Estimates, from a fitted model

ML-estimated bulk modulus [GPa]:
NaBGe3O8: 80
SnV4Se8: 68
FeSe<sub>3</sub>Y: 56
Cr<sub>2</sub>FeLiO<sub>8</sub>: 50.1
MnNiP: 131
CdLi<sub>2</sub>O<sub>2</sub>: 91
Zr5Ga3Sn3B6Mo15: 210
KP<sub>2</sub>Y: 45.2
GeMo<sub>2</sub>: 236
In<sub>7</sub>SbSe<sub>8</sub>Te<sub>4</sub>: 22.9
Eu<sub>3</sub>O<sub>12</sub>Sc<sub>5</sub>: 167
TlIn5Te8: 22.4
Ga<sub>2</sub>H<sub>8</sub>Sr: 15.8
AgNdO<sub>2</sub>: 101
F<sub>9</sub>Rb<sub>3</sub>Sb<sub>2</sub>: 18.4
gallium monoiodide (GaI) (P4<sub>2</sub>/ncm, tetragonal): 19.4
GeNa<sub>2</sub>TaTe<sub>5</sub>: 19.2
Na2Mg(CS3)2: 21.3
N<sub>5</sub>Sc<sub>6</sub>: 191
Al<sub>9</sub>C<sub>11</sub>Dy<sub>3</sub>Hf<sub>3</sub>Si: 162
Fe<sub>1.25</sub>Mg<sub>0.75</sub>SiO<sub>4</sub>: 144
terbium(III) telluride (Tb<sub>2</sub>Te<sub>3</sub>): 54
Au<sub>0.11</sub>Pd<sub>0.89</sub>Te<sub>2</sub>: 62
BaCoGe<sub>3</sub>: 71